ML estimates for possibly hypothetical materials (not simulated directly):

1. K0.5Ag0.5TaO3/CaSnO3 heterostructure, strained to NaTa0.5Nb0.5O3 (001): an ML model of a dielectric-dependent hybrid with spin–orbit coupling (remark: this method failed a lab check) valence band step from CaSnO3 to K0.5Ag0.5TaO3 1.07 eV
2. O-doped Ni at 900 K: ML-r2SCAN grain boundary segregation free energy -1.26 eV
3. Lu2SiO5 in C2/c, Al on Si's site, in the growth that favours it most: ML-r2SCAN with HSE06 band edges (remark: further charges may be stable) formation energy for EF in the middle of the band gap 0.13 eV
4. tin ditelluride in I-42d, Al_Sn: ML-HSE06 (remark: further charges may be stable) (+1/0) level relative to the valence band maximum 0.07 eV
5. crystalline Fe3Lu gate on a-Al2O3: ML-r2SCAN (remark: a learned potential made the glass; this method failed a lab check) effective work function of the metal on the dielectric 3.77 eV
6. β-Al1.25Ga0.75O3/β-Al0.75Ga1.25O3 heterostructure, strained to β-In0.5Ga1.5O3 (−201): an ML model of a dielectric-dependent hybrid with spin–orbit coupling (remark: this method failed a lab check) conduction band step from β-Al1.25Ga0.75O3 to β-Al0.75Ga1.25O3 -0.42 eV
7. ordered K0.75Na0.25Si(001) in P2_1/c: ML-r2SCAN ionization potential 2.55 eV
8. Ga2O3-SiO2-SnO2-In2O3 glass (molar ratio 33.3:30.4:24.6:11.6): ML-r2SCAN+rVV10 (remark: a learned potential made the glass) elastic modulus 103 GPa
9. YHfF7 in P21: ML-HSE06 estimated E_gap 9.27 eV
10. BaLaNb2O7 in Imma, pair of La_Ba and Ba_La antisite defects, charge: 0: ML-r2SCAN site-exchange energy for two neighboring atoms -0.12 eV
11. disodium dimolybdate(001) in P-1, from the bulk band edges: ML-r2SCAN ionization potential 7.40 eV
12. Y2Hf3Be6Sn5Pd2 in P6_3/mmc: ML-r2SCAN shear elastic modulus 75 GPa